ML-r²SCAN+rVV10 with HSE06 band edges predicts that V (110) on a ZnGa$_{2}$O$_{4}$ (001) substrate has an electron barrier of 0.28 eV. ML-r²SCAN+rVV10 with HSE06 band edges predicts that Pt$_{3}$Sn (111) on a LiF (110) substrate has an electron barrier of 6.30 eV. ML-r²SCAN+rVV10 with HSE06 band edges predicts that Cu (111) on a CdF$_{2}$ (110) substrate has an electron barrier of 0.92 eV. ML-r²SCAN+rVV10 with HSE06 band edges gives Co (0001) on a tetragonal zirconia-type HfO$_{2}$ (001) substrate an electron barrier of 1.94 eV.